an ML model of a dielectric-dependent hybrid + SOC predicts that a β-Al0.5In0.5GaO3/β-Al0.5In0.25Ga1.25O3 heterostructure (substrate: β-Ga2O3(010)) (remark: this method failed a lab check) has an electron barrier from the first layer into the second of 0.34 eV.